Calculated results with some random noise added

monoclinic HfO2 (P21/c), Si_Hf-W_Hf pair by approximate HSE06 (remark: some electrons of Si_Hf(-2) may be the host's own) → binding energy (positive if they attract) (Si_Hf(-2) + W_Hf(-1) + e⁻ → Si_Hf–W_Hf(-4)) -0.2 eV